Estimates, from a fitted model

Columns: ML-estimated bulk modulus [GPa]; ML-estimated Debye temperature [K]; ML-estimated heat of formation [eV/atom]; ML-estimated mean atomic volume [Å³]
ZrNb2O7: 130 470 -3.1 13.2
W3Pd2N: 350 360 -0.17 13.3
LaSb2Co: 80 280 -0.75 24
K5P3O10: 34 340 -2.6 15.8
Ga0.89Sn0.11Pd: 140 290 -0.63 15.3
CeB12: 220 970 -0.37 8.2
Mg2.169Ca0.241Ga0.36O4 [Fd-3m]: 150 690 -2.6 10.3
Cr1.43Au3.57: 130 200 -0.05 16.3
GaRh7: 250 450 -0.16 13.8
Eu4SiO8: 140 390 -3.4 13.6
Ni3MgN: 160 340 -0.30 10.9
PbFeClO2: 60 230 -1.5 16.9
Ce5Sn5P4: 69 250 -1.1 26
Mn23Yb6: 79 300 -0.12 16.4
K2ZnRe2O6: 100 350 -1.8 13.8
P8N: 34 350 -0.03 18.9
Co0.982Mn0.018O2H2: 53 440 -1.1 8.0
Na2B3PO8: 61 570 -2.6 10.6
CsCdZn2F7: 61 300 -2.7 14.9
Sr3Ge2H14: 34 380 -0.21 11.1
Cr0.8Ru3.2AlB6: 260 620 -0.39 9.4
Na2CaO2: 72 550 -2.2 13.9
Tb2Se3O9 [P-1]: 44 280 -2.1 14.8
Li1.85Na0.15O: 76 840 -2.0 8.7
YBPd3: 150 290 -0.71 14.2
Ce2HoAl4: 69 280 -0.51 23
AsNO: 39 340 -0.47 14.9
hexagonal Ca5P3H [P63/mcm]: 52 390 -1.2 22
MgV2C: 150 590 -0.39 12.8
Au2InC: 110 170 0.34 16.9
rhombohedral FeCsO2 [R-3m]: 59 280 -1.8 18.7
Na4B24: 130 890 -0.16 9.7